Q: What does ML-r²SCAN give for BaSn2P2 [P63/mmc] (at 300 K)?
A: The κ_ph with boundary scattering for 100 nm grains is 4.13 W/m-K.

Q: What does ML-r2SCAN+SOC give for orthorhombic NiSeO3 [Pnma]?
A: The r2SCAN E_g w/ SOC is 2.81 eV.